Surrogate-model predictions for real and hypothetical materials (not first-principles results):

Formula & Symmetry & Theory & Largest longitudinal d [pC/N] \\
\hline
AlZnSbO$_6$ & P4$_2$nm & ML-r2SCAN+U and HSE06 & 1.1 \\
Cd$_3$Se$_2$Br$_2$ & I2$_1$3 & ML-r2SCAN+rVV10 and r2SCAN & 6.1 \\
MgFS3 & Cc & ML-r2SCAN and HSE06 & 9.5 \\
TaMnFeGe & F-43m & ML-r2SCAN & 0.5 \\
KPt(CO3)I & P-6c2 & ML-r2SCAN+U and HSE06 & 0.8 \\
Ge$_2$SeS$_3$ & Pm & ML-r2SCAN+rVV10 and r2SCAN & 2.2 \\
Cs$_2$TlAs & Amm2 & ML-r2SCAN+rVV10 and r2SCAN & 11.8 \\
Ba$_2$BeI$_2$Cl$_4$O$_{18}$ & P3m1 & ML-r2SCAN & 9.5 \\
TiV$_3$O$_9$ & Cc & ML-r2SCAN+U and HSE06 & 4.1 \\
BaCdMnO$_4$ & I4mm & ML-r2SCAN+U and HSE06 & 9.0 \\
TlH$_2$NbO$_3$ & Pna2$_1$ & ML-r2SCAN & 18.2 \\
Hg$_2$FeSbO$_6$ & R3 & ML-r2SCAN+U and HSE06 & 6.4 \\
InBSb$_2$ & I-42d & ML-r2SCAN+rVV10 and r2SCAN & 0.8 \\
BaLiAuGeSe$_4$ & C2 & ML-r2SCAN+rVV10 and r2SCAN & 8.6 \\
AgGaSe$_2$ & I-42d & ML-r2SCAN+rVV10 and r2SCAN & 5.4 \\
CsErSiSe4 & P212121 & ML-r2SCAN+rVV10 and r2SCAN & 0.7 \\
SrYSi4N7 & P63mc & ML-r2SCAN & 1.1 \\
Co$_3$P$_2$O$_8$ & Cmc2$_1$ & ML-r2SCAN+U and HSE06 & 2.8 \\
BeS & F-43m & ML-r2SCAN & 1.5 \\
Mg$_3$Sc$_{10}$Zn$_9$N$_{18}$ & C2 & ML-r2SCAN & 3.9 \\
AgGdMo$_2$O$_8$ & I-4 & ML-r2SCAN & 2.6 \\
Al$_2$CO & Pna2$_1$ & ML-r2SCAN & 6.3 \\
ScCeNbO$_6$ & P4$_2$nm & ML-r2SCAN & 1.9 \\
mercury beryllium telluride (HgBeTe₂) & Cm & ML-r2SCAN+rVV10 and r2SCAN & 2.4 \\